{"formula": "orthorhombic AgF4Ir", "sg": "Pma2", "xc": "ML-r2SCAN+U and HSE06", "ε_inf": 3.07}